crystal  symmetry  method  remark  maximum zone-center phonon frequency (no LO-TO splitting) [1/cm]
La4Te3Se3O24  P2_1, monoclinic  ML-r²SCAN  without LO-TO splitting  928
Li2SnSe3  P-1  ML-r2SCAN+rVV10  without LO-TO splitting  356
RaCa2TbTaO7  P1  ML-r2SCANh  without LO-TO splitting  775
SrBi2Al4O12  I4/m, tetragonal  ML-r²SCAN  without LO-TO splitting  755
CuMoO4  P-1  ML-PBEsol+U  without LO-TO splitting  906
rhombohedral lanthanum tungsten nitride  -  ML-HSE06  without LO-TO splitting  1010
Ca2PbS3  Cmcm  ML-r2SCAN+rVV10  without LO-TO splitting  281
HfGe2N4  P4_122, tetragonal  ML-r²SCAN  without LO-TO splitting  810
Mg3CaB8O16  P2, monoclinic  ML-r²SCAN  without LO-TO splitting  1426
GdAgAs4O12  P2_1/c, monoclinic  ML-r²SCAN  without LO-TO splitting  965
rosiaite-type manganese(II) antimonate  -  ML-r2SCAN+U  without LO-TO splitting  666
Sr3Ga3Si2SbO14  P321, trigonal  ML-r²SCAN  without LO-TO splitting  985